In (101) bonded to SnO (001) was studied in ML-r2SCAN+rVV10 with HSE06 band edges, where its Schottky barrier height for electrons equals -0.36 eV.
AlGe6CN10 (P21/c) (at 300 K) was studied in ML-r2SCAN, where its isotopically pure κ_ph equals 26.2 W/(m·K).
Within ML-r2SCAN with HSE06 band edges, a N atom occupying a S lattice site in In₂Te₂S (C2/m) (in the growth that favours it most) (remark: further charges may be stable) is found to have a defect formation enthalpy with the Fermi energy at midgap of 2.76 eV.
Within ML-r2SCAN+rVV10 with HSE06 band edges, PdCu₃ (100)/PdSe₂ (001) (remark: this method failed a lab check) is found to have a Schottky barrier height for electrons of 0.28 eV.
Sc₂TeS₂ (R-3m) was studied in ML-r2SCAN, where its ε_∞ equals 8.4.
FeTaO₄ (C2/m) (at 300 K) was studied in ML-r2SCAN, where its isotopically pure κ_ph equals 9.5 W/(m·K).
Interstitial Cd in Cd3HgTe4 (I-42m) was studied in an ML model of the study of a defect (r2SCAN, against HSE06's band edges) (remark: further charges may be stable), where its defect formation energy for a midgap Fermi level, minimized over the allowed atomic chemical potentials equals 1.11 eV.
Within ML-r2SCAN, Zn₆Cu₈Pt₅ (Cmmm) is found to have an E_form of -0.31 eV atom⁻¹.
a-Al₀.₇₁Zr₀.₁₆Sr₀.₁₃O₁.₅₁₅ was studied in ML-r2SCAN+rVV10 (remark: a learned potential made the glass), where its energy of formation ΔE_f equals -3.32 eV atom⁻¹.
Within ML-r2SCAN+rVV10, MnPS₃ in bilayer form (remark: this method failed a lab check) is found to have an interlayer separation energy of 0.247 J/m².
Within ML-r2SCAN, a dilute In solute in Cr (Im-3m) is found to have a solution enthalpy referenced to the pure solute element of 1.23 eV.
Within ML-r2SCAN, DyFe₄Te₄ (Cmmm) is found to have a bulk modulus B of 41.0 GPa.
Within ML-r2SCAN, AlAs (110) with a Zr₅Si₃ overlayer is found to have an energy per unit interface area of 0.71 J/m².
KAlCo₃ (I4mm) was studied in ML-r2SCAN+rVV10, where its rigidity modulus equals 21.8 GPa.
A (22-1)-oriented surface of K₂ThZnIn₂Br₄Cl₆ (P-1) (from the bulk band edges) was studied in ML-HSE06, where its E_vac − E_VBM equals 6.52 eV.
Within ML-r2SCAN, a-Al₀.₅₁Y₀.₃₅Si₀.₁₄O₁.₅₇ (remark: a learned potential made the glass) is found to have a predicted band gap including tail states of 4.37 eV.
InSb (100)/LaP (100) was studied in ML-r2SCAN+rVV10 (remark: this method failed a lab check), where its work of interfacial separation equals 0.87 J/m².
Within ML-r2SCAN, Sr5Pd2Zn5 (C2/m) is found to have a rigidity modulus of 14.0 GPa.
Sr₁₅La₄Sc₂ (Ibam) was studied in ML-r2SCAN, where its ω_p equals 1.11 eV.
Within ML-r2SCAN+rVV10, amorphous Se41Si41Sn18 oxide (remark: a learned potential made the glass) is found to have a density ρ of 3.73 g/cc.
Within ML-r2SCAN+rVV10, RbSn2Br5 (I4/mcm) (remark: without LO-TO splitting) is found to have a top zone-centre optical mode of 173 1/cm.
Within ML-r2SCAN, Cu₃Cr₂O₈(OH)₂ (P-1) is found to have an E_form of -1.28 eV atom⁻¹.
RuWN₂ (P-3m1) was studied in ML-r2SCAN, where its orientation-averaged linear expansion coefficient α(300 K) equals 5.7 10⁻⁶/K.
the InₓAl₁₋ₓN (x = 0.0625)–In₀.₁₈₇₅Al₀.₂₅Ga₀.₅₆₂₅N heterointerface, (10−10) orientation, at the in-plane lattice constant of GaN was studied in ML-HSE06 with spin–orbit coupling (remark: this method failed a lab check), where its band offset VBM(In₀.₀₆₂₅Al₀.₉₃₇₅N) − VBM(In₀.₁₈₇₅Al₀.₂₅Ga₀.₅₆₂₅N) equals -0.53 eV.